Surrogate-model predictions

I4/mcm Zr2Ni(101) on P42/nmc Nb4O5(101)
functional: ML-r2SCAN+rVV10
work of separation: 3.74 J/m^2

Cu(110)/In4Te3(010)
functional: ML-r2SCAN+rVV10
remark: this method failed a lab check: work of separation
work of separation: 0.94 J/m^2

YB4(001)/NiSi(001)
functional: ML-r2SCAN+rVV10
work of separation: 2.96 J/m^2

Ni3Si(110)/IrAs3(110)
functional: ML-r2SCAN+rVV10
remark: this method failed a lab check: work of separation
work of separation: 3.3 J/m^2

TbMg(100)/TiN(100)
functional: ML-r2SCAN+rVV10
work of separation: 2.1 J/m^2

Ti(0001)/IrSi(011)
functional: ML-r2SCAN+rVV10
remark: this method has passed no lab check, and failed one on pairs that react
work of separation: 4.7 J/m^2

Zn(0001)/Ba2ZnAs2(010)
functional: ML-r2SCAN+rVV10
remark: this method failed a lab check: work of separation
work of separation: 0.92 J/m^2

Pm-3n Mo3Si(100) on C2/m TaAs2(10-1)
functional: ML-r2SCAN+rVV10
work of separation: 2.88 J/m^2

BaNiO3(11-20)/AgTaF6(001)
functional: ML-r2SCAN+rVV10
work of separation: 0.98 J/m^2

Fe(100)/Bi2O2S(011)
functional: ML-r2SCAN+rVV10
remark: this method failed a lab check: work of separation
work of separation: 1.83 J/m^2

Fm-3m Cs2SnCl6(111) on Fm-3m Rb2O(111)
functional: ML-r2SCAN+rVV10
work of separation: 0.44 J/m^2

Ni3Sn4(100)/LiF(100)
functional: ML-r2SCAN+rVV10
remark: this method failed a lab check: work of separation
work of separation: 0.49 J/m^2

TiSe(10-10)/PrCd(100)
functional: ML-r2SCAN+rVV10
work of separation: 1.69 J/m^2

Ni3B(001)/MoP2(010)
functional: ML-r2SCAN+rVV10
work of separation: 4.19 J/m^2

WB(001)/ZrGe2(021)
functional: ML-r2SCAN+rVV10
work of separation: 2.47 J/m^2

LaPd3(100)/KF(100)
functional: ML-r2SCAN+rVV10
remark: this method failed a lab check: work of separation
work of separation: 0.49 J/m^2

HfRu(100)/SmRh(110)
functional: ML-r2SCAN+rVV10
work of separation: 3.76 J/m^2

Ni2Si(101)/ZnTe(111)A
functional: ML-r2SCAN+rVV10
remark: this method failed a lab check: work of separation
work of separation: 1.28 J/m^2

YZn(110)/Ni3S2(10-11)
functional: ML-r2SCAN+rVV10
work of separation: 2.47 J/m^2

CuAl2(101)/Ni3S2(21-31)
functional: ML-r2SCAN+rVV10
work of separation: 1.55 J/m^2

Pm-3n Nb3Te(111) on P6222 NbSi2(0001)
functional: ML-r2SCAN+rVV10
work of separation: 3.77 J/m^2

R-3m RbTbSe2(0001) on P63/mmc InSe(0001)
functional: ML-r2SCAN+rVV10
work of separation: 0.24 J/m^2

Pm-3m MgAg(111) on Fd-3m Si(100)
functional: ML-r2SCAN+rVV10
remark: this method failed a lab check: work of separation
work of separation: 1.98 J/m^2

HfSe2(0001)/K2PdCl6(111)
functional: ML-r2SCAN+rVV10
work of separation: 0.21 J/m^2

Pnnm FeP2(101) on Pnma SrZrO3(010)
functional: ML-r2SCAN+rVV10
work of separation: 1.79 J/m^2

LaH2(111)/MgBr2(0001)
functional: ML-r2SCAN+rVV10
remark: this method failed a lab check: work of separation
work of separation: 0.39 J/m^2

PtSn(10-10)/Hf5Si3(10-10)
functional: ML-r2SCAN+rVV10
work of separation: 3.17 J/m^2

Pt3Ge2(001)/PdHg(110)
functional: ML-r2SCAN+rVV10
work of separation: 1.72 J/m^2

I4/mcm CoSn2(101) on P63/mmc MoS2(0001)
functional: ML-r2SCAN+rVV10
remark: this method failed a lab check: work of separation
work of separation: 0.35 J/m^2

Y(0001)/Nb2O5(110)
functional: ML-r2SCAN+rVV10
remark: this method failed a lab check: a work of adhesion's change between two substrates
work of separation: 3.59 J/m^2

Fd-3m PrPt2(110) on R-3c Ti2O3(01-12)
functional: ML-r2SCAN+rVV10
work of separation: 2.18 J/m^2

Fm-3m Pt(100) on P4/mbm KAlF4(001)
functional: ML-r2SCAN+rVV10
remark: this method failed a lab check: work of separation
work of separation: 0.23 J/m^2